Values estimated by a neural network for possibly hypothetical materials

[ML-DFT (r2SCAN)] Fe2AlNb (P4/mmm): lowest Drude plasma frequency = 2.14 eV
[ML-DFT (r2SCAN)] LaMg5Cr4Fe2Si5 (C2/m, no. 12): lowest Drude plasma frequency = 0.91 eV